Estimates, from a fitted model

ML-estimated stiffness coefficient C11 [GPa]
Tb2NiP2O9: 212
Mo0.05W0.95N0.98: 665
CdIr2 (P41212): 311
HoMn6Ge5Si: 258
BaTi2In2Te8: 49.3
CeMg4: 55
osmium digermanide (OsGe2): 312
sodium hexachloropalladate(IV) (Na2PdCl6): 26.2
Fe0.9024Bi0.0376O: 246
Fe2.41Al0.3384Cr0.0216O4: 301
NbGeW: 370
Zr(SeO4)2: 127
Ga0.94Al0.06 (P63/mmc): 86
Rb2AgBiBr6: 40.1
HfAlCo: 223
Ru0.15Os0.85: 716